Approximate values: calculated results with some random noise added.

Applied to diffusion of interstitial N in zircon-type hafnium(IV) silicate (I41/amd, triply negative), approximate r²SCAN gives the upper bound on the migration barrier (in all three dimensions) as about 1.6 eV.
[approximate HSE] The binding energy (positive if they attract) (v_Ge(-1) + v_Ge(-1) → v_Ge–v_Ge(-2)) for a vacancy–vacancy defect pair (V_Ge–V_Ge) in zinc-blende Si0.5Ge0.5 (ordered alloy phase) (remark: v_Ge–v_Ge(-2) can rearrange into a lower defect; a lower state of v_Ge–v_Ge(-2) may be missing; v_Ge(-1) can rearrange into a lower defect) is 2.13 eV.
Entry for CuAu(101) on TaN(001) (rock salt structure): approximate r²SCAN+rVV10 work of separation = 2.6 J/m².
Modelling As replacing P at the interface between In0.5Al0.5P and the In0.5Ga0.5P(001) substrate (impurity sheet density 1.55×10¹⁴ cm⁻²) with approximate HSE, one finds that the segregation energy (from the interior of In0.5Ga0.5P) is 0.10 eV.
Property: electron barrier; system: Sc3Si5 on SiGe(110); approximate r²SCAN with HSE06 band edges value: 0.35 eV.
The entry for Ga- or In-site Sc at the In0.25Ga0.75As-on-GaAs(001) interface (impurity sheet density 1.56×10¹⁴ cm⁻²) records the approximate HSE shift of the band offsets (In0.25Ga0.75As less GaAs) as about 0.0 eV.
The value we adopt for the approximate HSE transition level below conduction band (+1/0) of a Ta–Y defect pair (Ta_Zr–Y_Zr) in m-zirconium(IV) oxide is about 4.9 eV.
Result for the Al0.9375Ga0.0625As0.6875P0.3125/GaAs heterojunction on GaAs(001), approximate HSE06 + spin-orbit coupling level, hole barrier from the first layer into the second: -0.6 eV.
The predicted solute-vacancy binding energy (positive if they attract) for migration of the Ru_Mo–V_Mo pair in bcc molybdenum (Im-3m), using approximate r²SCAN, is about 0.44 eV.
Note on a S–Zr defect pair (S_O–Zr_Hf) in monoclinic hafnium(IV) oxide: metastable transition level below conduction band (+2/+1) with approximate HSE is about 2.99 eV.
Using approximate HSE06 + spin-orbit coupling, we find that the electron barrier from the first layer into the second for Si0.34375Ge0.65625/Si0.1875Ge0.8125 on Ge(001) is 0.36 eV.
Approximate r²SCAN with HSE06 band edges electron barrier for Nb3Au2 on InGaAs2(001) (remark: this method failed its lab check): -0.5 eV.
Note that the approximate r²SCAN with HSE06 band edges electron barrier for Sc3RuC4 on Ga2AsP(001) (remark: this method failed its lab check) is about 0.61 eV.
For a B–F defect pair (B_Si–F_C) in 4H-carborundum, the approximate HSE binding energy (positive if they attract) (between neutral defects) is about 4.21 eV.
